# Output of a DFT surrogate for materials that may not exist (not calculations)

Ti(SO4)2 (space group C2/m), Ti on O's site, in the growth that favours it most / ML-r2SCAN with HSE06 band edges (remark: further charges may be stable) / formation energy (E_F = E_g/2): 2.94 eV